Formula; Symmetry; Case; Functional; Remark; Result
β-Al1.5In0.25Ga0.25O3–β-Al0.75In0.5Ga0.75O3 heterointerface grown on β-Al0.25In0.25Ga1.5O3(010); -; -; an ML model of a dielectric-dependent hybrid with spin–orbit coupling; this method failed a lab check; barrier height for electrons going from β-Al1.5In0.25Ga0.25O3 to β-Al0.75In0.5Ga0.75O3 -0.96 eV
lanthanum tantalate (100) deposited on hexagonal boron nitride (0001); -; -; ML-r²SCAN+rVV10; this method failed a lab check; work per unit area to separate the interface into two free surfaces 0.42 J m⁻²
rhombohedral La5NS4; R-3m; -; ML-OFR2; -; ΔHf -2.17 eV per atom
orthorhombic SrIn2Nb; Amm2; -; ML-DFT-r2SCAN; -; Drude plasma frequency 2.68 eV
trigonal BiMnSbO6; P-31c; -; ML-DFT-HSE06; -; ion-clamped dielectric constant 5.59
Ca solute in Ni at 400 K; -; -; ML-DFT-r2SCAN; -; ΔG_seg at grain boundaries -1.65 eV
(Al0.92Y0.08)2O3 glass; -; -; an ML model of a learned potential; -; mass density 3.17 g/cm³
trigonal Sn4BiTe3; P-3m1; -; ML-r²SCAN+rVV10; -; bulk elastic modulus 36.4 GPa
trigonal ZrTaTi8N6; P3m1; -; ML-r²SCAN+rVV10; -; ΔHf -1.61 eV per atom
In0.0625Ga0.9375As0.625Sb0.375–GaSb0.25As0.75 heterointerface grown on In0.25Al0.75As(001); -; -; ML-HSE06 with spin–orbit coupling; this method failed a lab check; barrier height for holes going from In0.0625Ga0.9375As0.625Sb0.375 to GaAs0.75Sb0.25 0.17 eV
MoCu–amorphous alumina interface; -; -; ML-DFT-r2SCAN; a learned potential made the glass; ideal work of separation with unrelaxed surfaces 1.36 J m⁻²
monoclinic Ag8Se3O12; C2/c; -; ML-GW (G0W0@HSE06); -; estimated band gap Eg 2.62 eV
zinc pyrovanadate (021) deposited on BaSiN2(010); -; -; ML-r²SCAN+rVV10; this method failed a lab check; work per unit area to separate the interface into two free surfaces 0.81 J m⁻²
monoclinic NiRbPaS3; C2/c; -; ML-DFT-HSE06; -; estimated band gap Eg 1.45 eV
LiGa(110)/tetragonal lead titanate (100) interface; -; -; ML-r²SCAN+rVV10 with HSE06 band edges; this method failed a lab check; n-SBH 0.29 eV
Fd-3m Ag2MoO4(110) on Pnnm OsAs2(010); -; -; ML-r²SCAN+rVV10 with HSE06 band edges; -; barrier height for holes going from Ag2MoO4 to OsAs2 -0.81 eV
Ir2Cr3; P63/mmc; (10-10) surface; ML-DFT-r2SCAN; -; E_vac − EF 4.66 eV
cubic ordered AlSb0.125As0.875; F-43m; Mg_Al; ML-r²SCAN with HSE06 band edges; further charges may be stable; E(0/−1) - E_VBM 0.28 eV
(0001)-oriented rhombohedral Sc2GeI2 surface; R-3m; -; ML-r²SCAN+rVV10; -; IP 4.60 eV
PZT 50/50 (110) [perovskite (100)] on barium tritelluride (001); -; -; ML-r²SCAN+rVV10 with HSE06 band edges; -; barrier height for holes going from Pb2ZrTiO6 to BaTe3 0.49 eV
monoclinic Ca4Y2V4Ga3C6; C2/c; -; ML-DFT-r2SCAN; -; bulk elastic modulus 87 GPa
hexagonal LiBaC12; P6/mmm; -; ML-DFT-r2SCAN; -; Drude plasma frequency 4.84 eV
Rh(001) on YVO4(100) (zircon structure); -; -; ML-r²SCAN+rVV10 with HSE06 band edges; -; n-SBH 0.68 eV
bismuth(0001) deposited on Ti-terminated titanium silicon carbide (0001) (312 MAX structure); -; -; ML-r²SCAN+rVV10; this method failed a lab check; reversible work per unit area to separate the interface into two free surfaces 1.89 J m⁻²
monoclinic Sc8ThSb2O8; P2/m; -; ML-DFT-r2SCAN; -; estimated band gap Eg 0.00 eV
(021)-oriented orthorhombic ZrTiMoO6 surface; Cmcm; from the bulk band edges; ML-DFT-r2SCAN; -; IP 5.81 eV
La solute in Ti at 400 K; -; -; ML-DFT-r2SCAN; -; ΔG_seg at grain boundaries -0.48 eV
tetragonal Rh4AlGe3; P4/nmm; -; ML-DFT-r2SCAN; -; shear modulus 61 GPa
(130)-oriented orthorhombic Ti3SiO surface; Cmcm; -; ML-DFT-r2SCAN; -; F adsorption energy (r2SCAN) -2.62 eV
monoclinic terbium orthoniobate (TbNbO4); P2/c; -; ML-DFT-r2SCAN; -; electron band mass 2.09 m0
Li-doped SiO2 glass (9 cation % Li); -; -; ML-DFT-r2SCAN; a learned potential made the glass; static dielectric constant 4.21
cubic ordered In0.875Ga0.125P; F-43m; neutral V_In, In-rich; ML-r²SCAN+rVV10; -; E_form 4.46 eV